Formula; Symmetry; Functional; Lowest plasma frequency [eV]
CaLaPd4Al2; P-6m2; ML-r²SCAN; 3.6
Ba2TmInGePt7; C2/m; ML-r²SCAN; 2.1
Hf2Ni3CuPt2; P3m1; ML-r²SCAN; 2.8
MgCoMn; Imma; ML-r²SCAN; 3.6
YRu2Sn3; Cmcm; ML-r²SCAN; 2.6
Y2Au5Ga3; Cmc2_1; ML-r²SCAN; 2.3
Zr3WRe5; R-3m; ML-r²SCAN; 3.3
Sr2La5HgBi3As; Cm; ML-r2SCAN+rVV10; 0.9
SrCoYP; P4/nmm; ML-r2SCAN+rVV10; 1.1
Bi8Se3O4; C2/m; ML-r²SCAN; 0.7
Co3In2Ge; P6_3/mmc; ML-r²SCAN; 2.1
AmCu4BS5; C2/m; ML-r²SCAN; 0.6
La3Rh7Pd2; R-3m; ML-r²SCAN; 2.5
Ag2Ga3Mn; C2/m; ML-r²SCAN; 3.3
La7Y2In9Sn3RuRh12; P1; ML-r²SCAN; 1.9
Ba2Ca4MgGe4Bi5; Cm; ML-r2SCAN+rVV10; 0.9
LaPdAl11; C2/m; ML-r²SCAN; 4.9
AuInRh2; P2/m; ML-r2SCAN+rVV10; 4.1
WTa5; Cmmm; ML-r²SCAN; 6.6
BaMgPd2; Pmmn; ML-r²SCAN; 2.3
Mg3AuGa3Si2; P-62m; ML-r²SCAN; 4.3
Ni2IrSe4; Cmmm; ML-r²SCAN; 2.2
CoSiBPd4Pt; C2/m; ML-r²SCAN; 2.6
Hf3Pt4Zn2; C2/m; ML-r²SCAN; 2.8